Note: every value here is a machine-learned estimate of the named method's result; none was calculated or measured. Some random noise has been added.

Result for the Nb_i–Zn_Si complex in zinc-blende Si0.5Ge0.5 (F-43m, no. 216, an ordered alloy), ML-predicted HSE06 level, binding energy (positive if they attract) (between neutral defects): 1.5 eV.
In this work, the binding energy (positive if they attract) (between neutral defects) for Ru on Si's site next to Se on Si's site in zinc-blende SiGe (F-43m, an ordered alloy) at the ML-predicted HSE06 level is about 1.8 eV.
For the dopant-decorated vacancy Be2MgV in diamond cubic silicon (Fd3̄m), the ML-predicted HSE06 full dissociation energy (cost of separating the cluster into a vacancy and individual dopants, all neutral) is 5.1 eV.
The pair binding energy (positive = bound) for neutral defects for a nearest-neighbor La_Ge–Liᵢ pair in diamond-cubic Ge (Fd3̄m), according to ML-predicted HSE06, is 1.8 eV.
Note on O substituting for Ge paired with a Li interstitial in zinc-blende Si0.5Ge0.5 (chemically ordered alloy): binding energy (positive if they attract) (between neutral defects) with ML-predicted HSE06 is 1.0 eV.
The ML-predicted HSE06 data give the binding energy (energy cost of separating the pair) for neutral pair from neutral constituents for a nearest-neighbor Ta_i–Ag_i pair in diamond cubic Si (Fd-3m) as 0.71 eV.
For the vacancy-dopant cluster As2BV in diamond cubic Si (Fd-3m), the total complex binding energy (summed formation energies of the neutral constituents minus that of the neutral cluster) expected from ML-predicted HSE06 is 4.0 eV.
Here the binding energy (positive if they attract) (between neutral defects) for the H-Au pair (H_i–Au_Si) in zinc-blende SiGe (alloy with ordered site occupancy) is given by ML-predicted HSE06 as about 1.7 eV.
Here the attachment energy (one extra neutral interstitial joining a neutral cluster, positive if bound) for an extra H atom between lattice sites bound to a vacant site bordered by two Mg in substitutional positions in Ge (germanium) is given by ML-predicted HSE06 as about 1.8 eV.
Q: What is the ML-predicted HSE06 vacancy-dopant cluster binding energy (amount by which the neutral cluster lies below all its isolated neutral parts) for the vacancy-dopant cluster Be3SnV in diamond-cubic germanium? A: about 2.22 eV.
For the total binding energy for the vacancy-centred C2Ge2V cluster in diamond cubic silicon (Fd-3m) (remark: all defects neutral), the ML-predicted HSE06 value is 1.6 eV.
If you need the interstitial binding energy (relative to the existing neutral cluster and a distant neutral interstitial, positive if bound) for the NV complex in diamond-cubic Ge with Cr at an interstitial site attached, ML-predicted HSE06 gives 4.30 eV.
In the case of the vacancy-centred Al2V cluster in diamond cubic Si (Fd-3m) with interstitial Ni attached (remark: all defects neutral), the incremental interstitial binding energy from ML-predicted HSE06 is 2.4 eV.
The short answer is that the ML-predicted HSE06 binding energy Eb (neutral defects, positive if bound) for an interstitial chromium atom next to an interstitial cobalt atom in zinc-blende Si₀.₅Ge₀.₅ (F4̄3m, No. 216, modeled as an ordered alloy) is 1.12 eV.
